Estimated by a model fitted to DFT

We ran ML-estimated HSE06 on a complex of substitutional F on the O sublattice and Se in place of one O atom in monoclinic HfO2 and found that its neutral complex dissociation energy is 0.51 eV.